Machine-learning estimates, not calculations

1. orthorhombic LaAsTe(100) covered by cubic LaS(100): ML-estimated r²SCAN+rVV10 (remark: this method failed a lab check: work of separation) work of separation 1.14 J m-2
2. chalcopyrite AgAlTe2(110) covered by cubic AuZn(110): ML-estimated r²SCAN+rVV10 (remark: this method failed a lab check: work of separation) work of separation 0.94 J m-2
3. CrSi2-type NbGe2(10-11) covered by face-centered cubic Pt(111): ML-estimated r²SCAN+rVV10 work of separation 3.88 J m-2
4. cubic TaN(100) covered by hexagonal LaGa2(10-11): ML-estimated r²SCAN+rVV10 work of separation 1.65 J m-2
5. trigonal Ag2F(01-11) covered by tetragonal WB(001): ML-estimated r²SCAN+rVV10 work of separation 2.22 J m-2
6. P6/mmm YSi2(10-10) on P63mc ZnS(10-10): ML-estimated r²SCAN+rVV10 (remark: this method failed a lab check: work of separation) work of separation 0.72 J m-2
7. NaCl-type TbN(100) covered by delafossite PtCoO2(0001): ML-estimated r²SCAN+rVV10 (remark: this method failed a lab check: work of separation) work of separation 3.95 J m-2
8. cubic CdTe(111)B covered by cubic LuRh2(111): ML-estimated r²SCAN+rVV10 (remark: this method failed a lab check: work of separation) work of separation 2.16 J m-2
9. cubic TlBr(100) covered by orthorhombic CuSbS2(001): ML-estimated r²SCAN+rVV10 work of separation 0.33 J m-2
10. Im-3m W(110) on P2/c MgWO4(010): ML-estimated r²SCAN+rVV10 (remark: this method failed a lab check: work of separation) work of separation 1.21 J m-2
11. orthorhombic Cu2GeTe3(010) covered by cubic Mo3Si(110): ML-estimated r²SCAN+rVV10 work of separation 2.74 J m-2
12. orthorhombic Ca3GeO(121) covered by C49 HfGe2(010): ML-estimated r²SCAN+rVV10 (remark: this method failed a lab check: work of separation) work of separation 1.42 J m-2